These calculated values have been blurred a little, so none is exact.

Note that the approximate HSE06 binding energy (positive if they attract) (between neutral defects) for S on O's site next to a vacancy of Zn in wurtzite ZnO (P63mc) (remark: S_O–v_Zn can rearrange into a lower defect) is 1.76 eV.
The approximate HSE06 result for the binding energy (positive if they attract) (between neutral defects) of the (Hf(Ge)–F(O)) defect complex in quartz-type GeO2 is about 0.4 eV.
The predicted binding energy (positive if they attract) (between neutral defects) for the (Cu(i)–Zn(Si)) defect complex in diamond cubic Si (Fd-3m), using approximate HSE06, is about 2.38 eV.
For a system consisting of F on O's site next to Sc on Hf's site in HfZrO4 (Pc, an ordered alloy), the approximate HSE06 binding energy (positive if they attract) (between neutral defects) is 5.04 eV.
Going by approximate HSE06, the binding energy (positive if they attract) (between neutral defects) for the (Li(Zn)–Ga(Zn)) defect complex in zincite (ZnO) (remark: a level of Li_Zn(0) may be missing; Li_Zn probably holds its hole too weakly here) should be 3.0 eV.
For N on O's site next to Zr on La's site in hexagonal La2O3 (P-3m1) (remark: a level of Zr_La(0) may be missing), the binding energy (positive if they attract) (between neutral defects) at the approximate HSE06 level of theory is 2.78 eV.
System: Zn on Sn's site next to a vacancy of O in rutile SnO2 (P42/mnm); functional: approximate HSE06; binding energy (positive if they attract) (between neutral defects): about 5.17 eV.
Q: What is the approximate HSE06 binding energy (positive if they attract) (between neutral defects) for the (Na(i)–Mg(Si)) defect complex in α-quartz SiO2 (remark: the host may rearrange around Mg_Si(0))? A: 7.09 eV.
Note that the approximate HSE06 binding energy (positive if they attract) (between neutral defects) for Y on Hf's site next to a vacancy of O in monoclinic HfO2 (P21/c) is about 4.41 eV.
In approximate HSE06, the binding energy (positive if they attract) (between neutral defects) associated with Mg on B's site next to a vacancy of B in h-BN (P63/mmc) (remark: Mg_B–v_B(0) can rearrange into a lower defect; Mg_B–v_B(0) has rearranged away from the named sites; Mg_B–v_B can rearrange into a lower defect; v_B can rearrange into a lower defect) is about 3.31 eV.
With the approximate HSE06 functional, the binding energy (positive if they attract) (between neutral defects) for Ca on Al's site next to a vacancy of N in wurtzite AlN (P63mc) works out to 5.40 eV.
The predicted binding energy (positive if they attract) (between neutral defects) for the (Nb(Ti)–Ga(Ti)) defect complex in rutile TiO2 (P4_2/mnm) (remark: sensitive to the host's soft mode), using approximate HSE06, is 3.0 eV.
The entry for the (Mg(Ga)–In(Ga)) defect complex in monoclinic Ga2O3 records the approximate HSE06 binding energy (positive if they attract) (between neutral defects) as -0.52 eV.
This section concerns the (F(S)–C(S)) defect complex in molybdenite (MoS2) (P6_3/mmc), whose binding energy (positive if they attract) (between neutral defects) in approximate HSE06 is 0.81 eV.
